Machine-learning estimates for real and hypothetical materials (not calculations).

Within ML-DFT-HSE06, Ac₃Na₃PuRb₂Se₉ [C2/m, #12] is found to have a predicted band gap of 1.5 eV.